Estimates from a network trained on simulations for known or invented materials.

We ran ML-DFT-HSE06 on La3AgO5 (space group R-3m, rhombohedral) and found that its estimated bandgap energy is 4.1 eV.
We ran ML-r2SCAN+rVV10 on the Ac7Si8TaTe20(010) surface (space group Cm, monoclinic) and found that its surface energy is 0.6 J/m².
We ran ML-r2SCAN+rVV10 on Ba2PdH4 (space group P21/m, monoclinic) and found that its compression modulus is 34 GPa.
We ran ML-r2SCAN with HSE06's shift on Zr0.86La0.14Ox glass (remark: a learned potential made the glass; this method failed a lab check) and found that its estimated Tauc gap is 5.1 eV.
When Fm-3m ScB12(100) on F-43m InP(100) is calculated with ML-r2SCAN+rVV10 (remark: this method failed a lab check), the work of interfacial separation is 2.2 J/m².
When copper on the magnesium site in SrMgB2O5 (space group P21/c, monoclinic) is calculated with ML-r2SCAN with HSE06 band edges (remark: further charges may be stable), the trap level Et − Ev (0/−) is 4.1 eV.
When Mg2TeSe (space group I4/mcm, tetragonal) is calculated with ML-DFT-HSE06, the electronic part of the relative permittivity (εel) is 4.9.
When orthorhombic Y4C5(010)/rhombohedral RbLaS2(10-14), lattice match 4 is calculated with ML-r2SCAN+rVV10 (remark: this method failed a lab check), the work of interfacial separation is 1.0 J/m².
We ran ML-DFT-r2SCAN on AgZn3Au4 (space group C2/m, monoclinic) and found that its estimated bandgap energy is 0.0 eV.
We ran ML-DD-RSH-CAM on tin on the bismuth site in BaBi2B4O10 (space group P21/c, monoclinic) (remark: further charges may be stable) and found that its trap level Et − Ev (+/0) is 2.7 eV.
When Lu3Si5 in contact with H-terminated diamond(110) is calculated with ML-DFT-r2SCAN, the energy per unit interface area is 0.4 J/m².
When Ca2LuWO6 (space group C2/m) is calculated with ML-r2SCAN+U (remark: without LO-TO splitting), the highest Γ-point phonon frequency is 811 cm^-1.
We ran ML-DFT-HSE06 on the YFe3O6(010) surface (space group C2/m, monoclinic) (from the bulk band edges) and found that its ionization energy is 6.9 eV.
We ran ML-DFT-r2SCAN on amorphous SiO2/HfO2 with an oxide layer of 75% Gd and 25% Ag (remark: a learned potential made the glass; this method failed a lab check; the HfO2 is largely crystalline) and found that its Vt shift is -0.72 V.
We ran ML-DFT-HSE06 on PbSiO4 (space group Pbcn, orthorhombic) and found that its estimated bandgap energy is 2.0 eV.
We ran ML-HSE06 on a learned potential's paths on Cr migration by the vacancy mechanism in AgAlCr4S8 (space group Amm2) (charge: 2, path: the easiest) and found that its activation energy for migration is 1.5 eV.
When LaRu4As12 (space group Im-3, cubic) is calculated with ML-DFT-r2SCAN, the G is 84 GPa.
We ran ML-DFT-r2SCAN on aluminum silicon oxynitride glass (Al0.64Si0.36O1.14N0.36) (remark: a learned potential made the glass) and found that its static relative permittivity is 8.
When the KLiB6Se10(110) surface (space group I-4, tetragonal) is calculated with ML-DFT-r2SCAN, the surface energy is 0.3 J/m².
When Na3MoO5 (space group P42/ncm) is calculated with ML-r2SCAN+U, the E_form is -1.9 eV atom⁻¹.
When LaRu2 in contact with InGaAs2(001) is calculated with ML-r2SCAN with HSE06 band edges (remark: this method failed a lab check), the n-type Schottky barrier is -0.4 eV.
We ran ML-DFT-r2SCAN on an amorphous SiO2/HfO2 gate stack with 75% Yb–25% Y oxide dipole layer (remark: a learned potential made the glass; this method failed a lab check; the HfO2 is largely crystalline) and found that its Vt shift is -0.30 V.
When a ferroelectric orthorhombic hafnium oxide (110)/orthorhombic CsS(101) stack is calculated with ML-r2SCAN+rVV10 with HSE06 band edges, the valence band lineup (film measured from the substrate) is -1.7 eV.
We ran ML-r2SCAN with HSE06's shift on Se0.36La0.32Ge0.17As0.15 glass (remark: a learned potential made the glass; this method failed a lab check) and found that its estimated Tauc gap is 1.8 eV.
When tetragonal BaAu2O4(112) with a tetragonal tin(100) overlayer is calculated with ML-r2SCAN+rVV10 with HSE06 band edges (remark: this method failed a lab check), the n-type Schottky barrier is 1.1 eV.
We ran ML-DFT-r2SCAN on the (111) surface of Li2S (space group Pnma) and found that its ionization energy is 4.7 eV.
When the InGaAs (In fraction 0.375)–AlAsSb (Sb fraction 0.5) heterointerface on a (001) InAs substrate is calculated with ML-HSE06 + spin-orbit coupling (remark: this method failed a lab check), the valence band lineup (first layer measured from the second layer) is 0.2 eV.
We ran ML-DFT-PBEsol on Se2O5 (space group P21/c, monoclinic) (remark: without LO-TO splitting) and found that its highest Γ-point phonon frequency is 1006 cm^-1.
When nitrogen on the sulfur site in SnSiS3 (space group C2/m, monoclinic) is calculated with ML-r2SCAN with HSE06 band edges (remark: further charges may be stable), the trap level Et − Ev (0/−) is 0.4 eV.
When antisite germanium on the sulfur sublattice in Ge2Se3S (space group I4/mmm, tetragonal) is calculated with ML-r2SCAN+rVV10 with HSE06 band edges (remark: further charges may be stable), the trap level Et − Ev (0/−) is 1.2 eV.
When the Cs2PtC2(10-10) surface (space group P-3m1, trigonal) (from the bulk band edges) is calculated with ML-DFT-r2SCAN, the ionization energy is 1.7 eV.
We ran ML-r2SCAN+rVV10 on RbNa3Ga2Sb2Se10 (space group P-42m, tetragonal) and found that its CBM effective mass is 0.6 m0.